These notes report only estimates from a machine-learned model of what the named methods would give, not calculations or measurements. Some random noise has been added.

The predicted pair dissociation energy (energy needed to split the neutral pair into isolated neutral defects) for a single H interstitial in the first coordination shell of P on the O sublattice in Cu2O, using estimated HSE06, is 1.7 eV.
Applied to the N interstitial adjacent to substitutional Sn on the Ge site in rutile GeO2 (remark: all defects neutral), estimated HSE06 gives the defect-defect binding energy as 0.0 eV.
At the estimated HSE06 level, the binding energy (drop in energy from two distant neutral defects to one neutral pair) for an empty N lattice site adjacent to Br on the N sublattice in β-Si3N4 is 2.56 eV.
The defect-pair binding energy that estimated HSE06 assigns to MoS2 (P63/mmc) with O occupying one S site sitting right next to one Au atom in an interstitial position (remark: all defects neutral) is 0.7 eV.
Within the estimated HSE06 approximation, the binding energy (cost of moving the two defects far apart, all species neutral) for one Ge atom in place of a host Zr atom and the Te_O substitutional defect in adjacent positions in the ZrSiO4 (I41/amd) lattice takes the value about 2.6 eV.
We consider the Pd interstitial and one Ti atom in place of a host B atom in adjacent positions in the zinc-blende BAs lattice, for which the estimated HSE06 neutral binding energy (referenced to the two isolated neutral defects, positive if pairing is favoured) is 2.9 eV.
The estimated HSE06 prediction for the neutral-pair binding energy (positive when the pair is more stable than its separate neutral parts) of the centre in CaF2 resulting from the capture of the Ti_i defect by the F vacancy is about 0.7 eV.
According to estimated HSE06, the pairing energy (isolated neutral defects minus neutral pair, positive if bound) for interstitial B directly beside Au at an interstitial site in HfSiO4 (I41/amd) equals about 3.40 eV.
Using estimated HSE06, we find that the defect binding energy (pair and separate parts all uncharged, positive means bound) for a single Si atom replacing O immediately neighbouring an interstitial Ni atom in La2O3 (P-3m1) is 3.78 eV.
At the estimated HSE06 level, the neutral binding energy (referenced to the two isolated neutral defects, positive if pairing is favoured) for the nearest-neighbour configuration of one Sb atom in place of a host As atom and the Ru_i defect in BAs is 0.0 eV.
Note on the nearest-neighbour pair of one Te atom in place of a host S atom and the Zr_i defect in bulk 2H-WS2: pair binding energy (neutral charge states, negative if unbound) with estimated HSE06 is -0.02 eV.
The estimated HSE06 number for the defect-pair binding energy of SnO containing the Pd_i defect and an extra H atom between lattice sites as nearest neighbours (remark: all defects neutral) is 1.1 eV.
Applied to the 1NN complex of an extra Fe atom between lattice sites with a single S atom replacing As in zinc-blende AlAs, estimated HSE06 gives the pair binding energy (energy of the isolated neutral defects minus that of the neutral pair) as 0.86 eV.
With estimated HSE06, the binding energy (drop in energy from two distant neutral defects to one neutral pair) for the Cl_i defect and the P-on-Al substitution on neighbouring sites in AlAs is 1.25 eV.
